Machine-learning estimates, not calculations

surrogate r2SCAN+rVV10 gives the P6$_{3}$/mmc Ti$_{2}$AlC(0001)/P6$_{3}$/m Ba$_{4}$Ta$_{2}$O$_{9}$(0001) interface (remark: this method failed a lab check: work of separation) a W$_{sep}$ of 0.5 J/m².
surrogate r2SCAN+rVV10 gives the P4$_{2}$/mnm MoO$_{2}$(100)/P2/c InNbO$_{4}$(110) interface (remark: this method failed a lab check: work of separation) a W$_{sep}$ of 1.2 J/m².
surrogate r2SCAN+rVV10 predicts that the Pm$\bar{3}$m LaPb$_{3}$(100)/Pm$\bar{3}$n V$_{3}$Ge(100) interface has a W$_{sep}$ of 2.6 J/m².
surrogate r2SCAN+rVV10 predicts that the Pm$\bar{3}$m SmRh(110)/P6$_{3}$/mmc LiNbO$_{2}$(0001) interface (remark: this method failed a lab check: work of separation) has a W$_{sep}$ of 1.5 J/m².
surrogate r2SCAN+rVV10 predicts that the Pm$\bar{3}$m MgPd(100)/P4$_{2}$/mnm CrO$_{2}$(101) interface has a W$_{sep}$ of 3 J/m².
surrogate r2SCAN+rVV10 gives P-43m Cu3NbSe4(110) on Pnma CaZrO3(001) a W$_{sep}$ of 0.9 J/m².
surrogate r2SCAN+rVV10 predicts that Pna21 CdP2(100) on Pm-3m TlBr(110) has a W$_{sep}$ of 0.6 J/m².
surrogate r2SCAN+rVV10 gives the Fm$\bar{3}$m Rh$_{2}$P(111)/P6$_{3}$/mmc Lu(10$\bar{1}$0) interface a W$_{sep}$ of 3.6 J/m².
surrogate r2SCAN+rVV10 gives the P6$_{3}$/mmc Pr(0001)/I4$_{1}$/amd SrCu$_{2}$O$_{2}$(100) interface (remark: this method failed a lab check: work of separation) a W$_{sep}$ of 1.7 J/m².
surrogate r2SCAN+rVV10 predicts that the P6$_{3}$/mcm Hf$_{5}$Si$_{3}$(0001)/P6$_{3}$/mmc Ho(0001) interface has a W$_{sep}$ of 3.1 J/m².
surrogate r2SCAN+rVV10 gives P63/mmc Mg(10-10) on R-3m B6O(0001) (remark: this method failed a lab check: work of separation) a W$_{sep}$ of 2.4 J/m².
surrogate r2SCAN+rVV10 gives P63/mmc WB2(10-12) on I41/amd LuPO4(110) (remark: this method failed a lab check: work of separation) a W$_{sep}$ of 0.9 J/m².
surrogate r2SCAN+rVV10 gives the P$\bar{6}$m2 MoP(0001)/Fd$\bar{3}$m LaRh$_{2}$(110) interface a W$_{sep}$ of 4 J/m².
surrogate r2SCAN+rVV10 gives the Fm$\bar{3}$m Au(111)/I4$_{1}$md TaP(103) interface a W$_{sep}$ of 2 J/m².
surrogate r2SCAN+rVV10 gives the I4/mcm Nb$_{5}$Ge$_{3}$(110)/Pm$\bar{3}$n V$_{3}$Sb(100) interface a W$_{sep}$ of 4.1 J/m².
surrogate r2SCAN+rVV10 predicts that the R$\bar{3}$m TlErS$_{2}$(0001)/Fm$\bar{3}$m CaO(100) interface has a W$_{sep}$ of 0.2 J/m².